# Approximate values from a learned model (not simulated directly)

When amorphous SiO2–SrO–Ta2O5 (51.2 mol% SiO2, 32.6 mol% SrO, 16.3 mol% Ta2O5) is calculated with ML-r²SCAN (remark: a learned potential made the glass), the predicted gap with tail states is 4.04 eV.

We ran ML-r2SCAN+D3 on amorphous Ga10Te85Se5 (at.%) (remark: a learned potential made the glass) and found that its predicted gap without tail states is 0.86 eV.

We ran ML-HSE on amorphous SiO2–Y2O3–SrO (72.4 mol% SiO2, 14.9 mol% Y2O3, 12.6 mol% SrO) (remark: a learned potential made the glass) and found that its predicted gap with tail states is 5.71 eV.

When amorphous Ge19As5Se76 (at.%) is calculated with ML-r2SCAN+D3 (remark: a learned potential made the glass), the predicted gap without tail states is 1.77 eV.

We ran ML-HSE on amorphous Ge30Si14Te6S50 (at.%) (remark: a learned potential made the glass) and found that its predicted gap without tail states is 2.39 eV.

We ran ML-r²SCAN on amorphous La0.82Si0.18O1.12N0.32 (remark: a learned potential made the glass) and found that its predicted gap with tail states is 2.82 eV.

We ran ML-HSE on amorphous Si0.89Y0.11O1.03N0.61 (remark: a learned potential made the glass) and found that its predicted gap with tail states is 4.50 eV.

When amorphous Ge44Sc37La10Al9 oxynitride with 21% N is calculated with ML-HSE (remark: a learned potential made the glass), the predicted gap with tail states is 4.08 eV.

When amorphous S76Sc15Al9 oxynitride with 21% N is calculated with ML-r²SCAN (remark: a learned potential made the glass), the predicted gap with tail states is 3.11 eV.

When amorphous Si0.68La0.2Ti0.12O1.38N0.35 is calculated with ML-r²SCAN (remark: a learned potential made the glass), the predicted gap with tail states is 2.49 eV.

When amorphous SiO2–Ta2O5 (78.8 mol% SiO2, 21.2 mol% Ta2O5) is calculated with ML-r²SCAN (remark: a learned potential made the glass), the predicted gap with tail states is 4.13 eV.

When amorphous SiO2–Al2O3 (98 mol% SiO2, 2 mol% Al2O3) is calculated with ML-r²SCAN (remark: a learned potential made the glass), the predicted gap with tail states is 5.23 eV.